Machine-learning estimates, not calculations

Calculations on HfC(100)/SnF4(001) with ML-estimated r²SCAN+rVV10 (remark: this method failed a lab check: work of separation) yield a work of separation of 1.3 J/m². With ML-estimated r²SCAN+rVV10, we obtain for PtSi(101)/TlInTe2(100) (remark: this method failed a lab check: work of separation) a work of separation of 0.9 J/m². Calculations on ScNi2(110)/PrMg(110) with ML-estimated r²SCAN+rVV10 yield a work of separation of 3 J/m². Calculations on I4/mcm Zr2Si(101) on P-3m1 PtSe2(0001) with ML-estimated r²SCAN+rVV10 yield a work of separation of 1.9 J/m². Calculations on P42/mnm IrO2(100) on P63mc BeO(11-20) with ML-estimated r²SCAN+rVV10 (remark: this method failed a lab check: work of separation) yield a work of separation of 0.4 J/m². With ML-estimated r²SCAN+rVV10, we obtain for Au(111)/brookite-type TiO2(001) (remark: this method failed a lab check: a work of adhesion's change between two substrates) a work of separation of 0.6 J/m². Calculations on F-43m BN(110) on Fm-3m Rb2S(110) with ML-estimated r²SCAN+rVV10 yield a work of separation of 0.4 J/m². Calculations on Au(100)/cubic CdSe(100) with ML-estimated r²SCAN+rVV10 (remark: this method failed a lab check: work of separation) yield a work of separation of 1 J/m². With ML-estimated r²SCAN+rVV10, we obtain for TmTl(111)/CaMg2Bi2(10-11) (remark: this method failed a lab check: work of separation) a work of separation of 1.1 J/m². With ML-estimated r²SCAN+rVV10, we obtain for HoTl(111)/Ta2AlC(0001) a work of separation of 3.2 J/m². Calculations on hexagonal Co(0001)/Ti3Al(10-10) with ML-estimated r²SCAN+rVV10 yield a work of separation of 4.5 J/m². Calculations on CaPtF6(01-12)/WSe2(0001) with ML-estimated r²SCAN+rVV10 yield a work of separation of 0.2 J/m². With ML-estimated r²SCAN+rVV10, we obtain for NiMnSb(110)/Cr2AlC(0001) a work of separation of 3.8 J/m². Calculations on CoGa3(111)/ZrNi3(0001) with ML-estimated r²SCAN+rVV10 yield a work of separation of 3.3 J/m². With ML-estimated r²SCAN+rVV10, we obtain for Cr(110) on BeAl2O4(100) (olivine structure) (remark: this method failed a lab check: a work of adhesion's change between two substrates) a work of separation of 1.8 J/m². With ML-estimated r²SCAN+rVV10, we obtain for Sr2TiO4(001)/Cu2ZnGeS4(001) a work of separation of 0.9 J/m².